# Predictions of a model fitted to DFT for real and hypothetical materials (not first-principles results)

amorphous ZrO₂–Al₂O₃–La₂O₃ (56.1 mol% ZrO₂, 23 mol% Al₂O₃, 20.9 mol% La₂O₃) by ML-r2SCAN+rVV10 (remark: a learned potential made the glass) -> mean bond length 2.184 Å
Y2SiAlSn (Pmmn) by ML-r2SCAN meta-GGA -> interband ε2 (5 eV) 8.8
CdLu₄S₁₁Zn₄ (No. 156) by ML-r2SCAN+rVV10 and r2SCAN -> electron polaron mass 0.60 m_e
Co₄Cu₅Rh₅Ta₄ (No. 14) by ML-r2SCAN meta-GGA -> magnetic moment 0.000 μB per atom
AlO₆SbSr₂ (No. 146) by ML-r2SCAN meta-GGA -> vibrational free energy (100 K) 63.9 meV/atom
C₁₂H₂₆Br₂N₂O₂ (No. 2) by ML-r2SCAN+rVV10 shifted to the HSE06 gap -> Abbe number 54.3
C28H16Cu2F8As2O10 (P-1) by ML-r2SCAN+rVV10 shifted to the HSE06 gap -> estimated onset above band gap 0.072 eV
N₂O₁₂Ra₃Si₆ (101̄0) surface (No. 147) by ML-r2SCAN meta-GGA -> estimated gap at face 3.46 eV